Learned estimates of DFT results for possibly hypothetical materials

At the ML-r2SCAN+rVV10 level, cesium hafnium bromide (Fm-3m, no. 225) shows a mean electron effective mass of 1.95 electron masses. According to ML-r2SCAN, Ba8AlB7Sb8O32 (P1) has a mean electron effective mass of 1.56 electron masses. According to ML-r2SCAN, Hg3WO6 (P4/m) has a mean electron effective mass of 0.53 electron masses. At the ML-r2SCAN+rVV10 level, Rb4CuAgP2 (C2/m) shows a mean electron effective mass of 0.41 electron masses. According to ML-r2SCAN, RbPtH4 (P-1, no. 2) has a mean electron effective mass of 0.69 electron masses. According to ML-r2SCAN, NbIrZn2 (F-43m) has a mean electron effective mass of 0.58 electron masses. According to ML-r2SCAN+U, SnIr(PO4)2 (C2/m, no. 12) has a mean electron effective mass of 3.7 electron masses. At the ML-r2SCAN level, ScSeS (C2/m, no. 12) shows a mean electron effective mass of 0.52 electron masses. At the ML-r2SCAN level, NaMo2SbO8 (C2/c, no. 15) shows a mean electron effective mass of 3.5 electron masses. At the ML-r2SCAN+U level, KCuCrF6 (Pnma, no. 62) shows a mean electron effective mass of 10.9 electron masses. According to ML-r2SCAN+U, CdMnNpO5 (P-1, no. 2) has a mean electron effective mass of 4.1 electron masses. At the ML-r2SCAN+rVV10 level, Na4TlCd2Bi2F3 (P23, no. 195) shows a mean electron effective mass of 0.37 electron masses.